Estimated by a model fitted to DFT

* copper(111)/tungsten monoboride (110) stack: ML-predicted r²SCAN+rVV10 (remark: this method has passed no lab check, and failed one on pairs that react) W_sep 3.44 J/m^2